Estimates, from a fitted model

For each compound: ML-estimated index n; ML-estimated thermal conductivity [W/(cm K)]; ML-estimated compression modulus [GPa]; ML-estimated average atomic volume [Å³]
Zn₀.₉₈₆Te₀.₅₆₆₃Se₀.₁₈₈₈Sb₀.₂₅₉ | 2.97, 0.0321, 54, 27
Nd3Si2IO8 | 1.95, 0.0195, 108, 15.1
Pb₀.₈₇Cd₀.₁₃F₂ (Fm-3m) | 1.77, 0.0078, 60, 16.6
Rb₂CuF₄H₄O₂ | 1.46, 0.0112, 26.4, 12.9